These calculated values have been blurred a little, so none is exact

approximate hybrid DFT (HSE06) gives an aluminum vacancy adjacent to calcium incorporated on the aluminum sublattice in wurtzite aluminium nitride (space group P63mc) (remark: Ca_Al–v_Al can rearrange into a lower defect; v_Al can rearrange into a lower defect) a binding energy for Ca(Al)′ + V(Al)′ → (Ca(Al)–V(Al))′′ (isolated defects minus complex) of 0.13 eV.

approximate hybrid DFT (HSE06) gives a carbon vacancy adjacent to oxygen incorporated on the carbon sublattice in 4H-carborundum (space group P63mc) a binding energy for O(C)^{×} + V(C)′ → (O(C)–V(C))′ (isolated defects minus complex) of 2.13 eV.

approximate hybrid DFT (HSE06) gives Al on Zn's site next to Cu on Zn's site in wurtzite ZnO (space group P63mc) a binding energy for neutral pair from neutral constituents (isolated defects minus complex) of 0.04 eV.

approximate hybrid DFT (HSE06) gives sulfur incorporated on the oxygen sublattice adjacent to fluorine incorporated on the oxygen sublattice in monoclinic hafnium(IV) oxide (space group P21/c) (remark: F_O–S_O(+7) is lower with its parts further apart; F_O–S_O(+7) may not be converged; the host may rearrange around S_O(+6); S_O(+6) may not be converged; a level of F_O–S_O may be missing) a binding energy for F(O)^{•} + S(O)^{••••••} → (F(O)–S(O))^{•••••••} (isolated defects minus complex) of -0.98 eV.

approximate hybrid DFT (HSE06) predicts that a nitrogen vacancy adjacent to aluminum incorporated on the silicon sublattice in sinoite (disilicon dinitride oxide) (remark: Al_Si–v_N can rearrange into a lower defect; v_N(0) can rearrange into a lower defect; v_N can rearrange into a lower defect) has a binding energy for neutral pair from neutral constituents (isolated defects minus complex) of 4.1 eV.

approximate hybrid DFT (HSE06) predicts that copper in an interstitial position adjacent to carbon incorporated on the oxygen sublattice in quartz (silicon(IV) oxide) (space group P3221) has a binding energy for C(O)′ + Cu(i)^{•} → (C(O)–Cu(i))^{×} (isolated defects minus complex) of 2.84 eV.

approximate hybrid DFT (HSE06) predicts that C on O's site next to Ge on Al's site in α-Al2O3 (space group R-3c) has a binding energy for C(O)′′ + Ge(Al)^{•} → (C(O)–Ge(Al))′ (isolated defects minus complex) of 2.93 eV.

approximate hybrid DFT (HSE06) predicts that silicon incorporated on the zirconium sublattice adjacent to carbon incorporated on the oxygen sublattice in monoclinic zirconium(IV) oxide has a binding energy for C(O)^{•••} + Si(Zr)^{×} → (C(O)–Si(Zr))^{•••} (isolated defects minus complex) of 2.59 eV.

approximate hybrid DFT (HSE06) predicts that Mn on Ga's site next to P on N's site in wurtzite GaN (space group P63mc) has a binding energy for neutral pair from neutral constituents (isolated defects minus complex) of 0.24 eV.

approximate hybrid DFT (HSE06) gives a tin divacancy in romarchite (tin(II) oxide) (remark: the host may rearrange around v_Sn–v_Sn(-2)) a binding energy for V(Sn)′′ + V(Sn)′′ + 2 h⁺ → (V(Sn)–V(Sn))′′ (isolated defects minus complex) of 0.06 eV.

approximate hybrid DFT (HSE06) gives S on O's site next to Zn on Ga's site in beta-Ga2O3 (space group C2/m) (remark: S_O–Zn_Ga(+5) can rearrange into a lower defect; S_O–Zn_Ga(+5) has rearranged away from the named sites; S_O–Zn_Ga(+5) may not be converged; the host may rearrange around S_O–Zn_Ga(+5); S_O(+4) may not be converged; the host may rearrange around S_O(+4)) a binding energy for S(O)^{••••} + Zn(Ga)^{•} → (S(O)–Zn(Ga))^{•••••} (isolated defects minus complex) of 3.23 eV.

approximate hybrid DFT (HSE06) gives magnesium incorporated on the zinc sublattice adjacent to fluorine incorporated on the oxygen sublattice in indium gallium zinc oxide (space group P2/m) (ordered alloy structure) a binding energy for Fermi energy at the conduction band edge (isolated defects minus complex) of -0.03 eV.

approximate hybrid DFT (HSE06) predicts that lithium in an interstitial position adjacent to the vacancy in alpha-germanium (remark: the atom fills the vacancy) has a binding energy for V(Ge)′ + Li(i)^{•} → (V(Ge)–Li(i))^{×} (isolated defects minus complex) of 0.85 eV.